Compound, Space group, System, Theory, Remark, Result
ordered Cd0.75Zn0.25Te, P-43m, "interstitial Zn, in the growth limit that most favours this defect", ML-r2SCAN+rVV10 with HSE06 band edges, further charges may be stable, defect formation energy at the valence band maximum (q = -1) 4.21 eV
Sc4GaB3, P63/mmc, neutral B vacancy, ML-DFT (r2SCAN), -, vacancy-induced change in total magnetic moment 0.003 μ_B
MgBi2, C2/m, -, ML-r2SCAN+rVV10, -, bulk modulus B 37 GPa
BaGaSb, P3m1, -, ML-r2SCAN+rVV10, -, Young's modulus of elasticity 64 GPa
Cu2NiF6, P21/c, -, ML-r2SCAN+U shifted to the HSE06 gap, -, photon energy hν at the 1 per micron onset of direct absorption 4.46 eV
SrSb2F12, P-1, -, ML-hybrid DFT (HSE06), -, refr. index 1.463
Li3Se2F7, I4/mmm, -, ML-hybrid DFT (HSE06), -, predicted Eg^dir (with SOC) 2.02 eV
FeNi6Si, Pm-3m, -, ML-DFT (r2SCAN), -, energy change from FM to the most stable non-FM ordering 35 meV per magnetic atom
SiO2, P3221, "interstitial H, in the growth that favours it most", ML-r2SCAN with HSE06 band edges, further charges may be stable, defect formation energy at the valence band maximum (q = 0) 3.49 eV
Sr3GeTe4, Pmn21, -, ML-r2SCAN+rVV10 shifted to the HSE06 gap, -, Δn(589 nm) 0.239
Na3TaO4, P2/c, -, ML-DFT (r2SCAN), -, predicted slope of Eg versus the natural logarithm of volume -2.95 eV
IC10Se2B2H10Cl4, P-1, -, ML-hybrid DFT (HSE06), -, predicted energy gap including spin-orbit interaction 1.87 eV